Machine-learning estimates for known or invented materials:

ML-DFT-r2SCAN run on TiNiGaRh [Pmmm] finished: reflectivity at the bottom of the spectral dip = 49.3 %